Machine-learning estimates, not calculations

compound	space group	system	method	remark	result
monoclinic HfO2	-	Nb at a Hf site paired with a C_i interstitial	estimated HSE06	shallow levels aren't counted	transition level above valence band (+3/+1) 2.67 eV
zinc-blende boron monoarsenide	-	interstitial vanadium diffusion, doubly positive	estimated r2SCAN	-	migration barrier 2.05 eV
α-quartz SiO2	-	complex of C in place of one O atom and an O_i interstitial	ML-predicted HSE06	-	energy released by the reaction C_O(-2) + O_i(-2) → C_O–O_i(-4) -2.24 eV
bulk 2H-MoS2	-	nearest-neighbor pair of substitutional Sb on the Mo sublattice and Al substituting for Mo	ML-HSE06	shallow levels aren't counted	(-1/-2) level measured from the valence band maximum 0.29 eV
diamond cubic Si	Fd-3m	nearest-neighbour pair of Pd occupying one Si site and B substituting for Si	ML-HSE06	shallow levels aren't counted	ε(0/-1) referenced to the valence band edge 0.7 eV
BN	F-43m	vacancy-mediated I_N (V_N partner) with charge +1, zinc-blende	ML-estimated HSE06	-	activation energy for migration 7.67 eV
alpha-Al2O3	R-3c	Sn on the Al sublattice in the first coordination shell of interstitial H	ML-predicted HSE06	-	energy lowering upon pairing, Sn_Al(0) + H_i(-1) → Sn_Al–H_i(-1) 1.2 eV
SiC	P63mc	substitutional Sr on the C sublattice diffusing with a C vacancy in charge state -2, 4H	ML-estimated HSE06	-	diffusion barrier 4.25 eV
wurtzite ZnO	-	La_Zn-Ti_Zn pair	estimated HSE06	shallow levels aren't counted	E_C − ε(+3/+2) 0.63 eV
anatase TiO2	I41/amd	single N interstitial and the Si_Ti substitutional defect side by side	estimated HSE06	-	pair binding energy (Si_Ti(0) + N_i(+1) → Si_Ti–N_i(+1)) 0.65 eV
zinc-blende GaP	-	nearest-neighbour pair of a single Ta atom replacing Ga and one Mg atom in place of a host Ga atom	estimated HSE06	shallow levels aren't counted	+1/0 transition level relative to the CBM (downward) 1.11 eV
rock-salt MgO	-	one B atom in place of a host Mg atom in the first coordination shell of C at a site normally held by Mg	estimated HSE06	-	binding energy at E_F = mid-gap 0.86 eV
rutile GeO2	-	P_O-N_i pair	surrogate HSE06	-	binding energy (Fermi level at the conduction band's bottom) -0.11 eV
SiGe, ordered as zinc blende (the real alloy is random)	-	Fe at an interstitial site and one H atom in an interstitial position side by side	ML-HSE06	-	binding energy (positive if they attract) (Fe_i(+1) + H_i(-1) → Fe_i–H_i(0)) 0.95 eV
monoclinic ZrO2	P21/c	H_i defect paired with an extra Cu atom between lattice sites at nearest-neighbour distance	surrogate HSE06	-	binding energy associated with Cu_i(+1) + H_i(+1) → Cu_i–H_i(+2) 0.07 eV
monoclinic Ga2O3	-	Ag substituting for Ga next to Ag occupying one Ga site	ML-HSE06	shallow levels aren't counted	transition level above valence band (-2/-3) 2.43 eV
In2O3	Ia-3	vacancy-mediated tungsten diffusion, bixbyite, on In's site, paired with a vacancy of In, charge 0	ML-estimated r2SCAN	-	kinetic barrier to long-range diffusion 3.3 eV
zinc-blende GaAs	-	Be_i-C_i complex	ML-HSE06	shallow levels aren't counted	distance of the +1/0 level below the conduction band 0.46 eV
Ge	Fd-3m	interstitial Br diffusion, diamond-cubic, charge -1	estimated HSE06	-	migration barrier 1.23 eV
zinc-blende ZnSe	-	Mo interstitial in charge state 0	estimated r2SCAN	-	rate-limiting migration barrier 0.98 eV
ZnTe	-	Fe(Zn) diffusing via V(Zn) in charge state +1, zinc-blende	surrogate r2SCAN	-	migration barrier 1.55 eV
InGaZnO4	P2/m	La_Ga substitution next to W at an In site, an ordered alloy	ML-HSE06	-	binding energy (positive if they attract) (between neutral defects) 0.15 eV
tetragonal SrTiO3	I4/mcm	single K interstitial and one Al atom in place of a host Ti atom on neighbouring sites	estimated HSE06	-	complex binding energy with E_F at the host's own trapped hole's level 0.15 eV
hexagonal La2O3	P-3m1	complex of C on the O sublattice and Y on the La sublattice at nearest-neighbour separation	ML-HSE06	-	pair binding energy (C_O(-2) + Y_La(0) → C_O–Y_La(-2)) 0.14 eV